Machine-learning estimates, not calculations

| Formula | Symmetry | Case | Functional | Remark | Result |
|---|---|---|---|---|---|
| fluorite CaF2 | - | substitutional Si on the Ca sublattice paired with interstitial K | surrogate HSE06 | - | pair binding energy for a Fermi level at the conduction band's bottom 2.12 eV |
| o-HfO2 | Pca21 | complex of I substituting for O and a Be_i interstitial | ML-estimated HSE06 | - | binding energy for E_F pinned at the host's own trapped hole's level -0.96 eV |
| HfZrO4 | Pc | Al on Zr's site next to interstitial Co, an ordered alloy | estimated HSE06 | - | binding energy (positive if they attract) (between neutral defects) 3.94 eV |
| diamond | - | silicon in place of one carbon atom paired with a titanium atom occupying a carbon site | ML-predicted HSE06 | shallow levels aren't counted | ε(+1/0) measured down from the conduction band edge 3.32 eV |